Neural-network predictions for materials that may not exist (not simulated directly).

ML-r²SCAN+rVV10 with HSE06 band edges predicts that Mg(0001) on BaF2(110) has an electron barrier of 2.30 eV.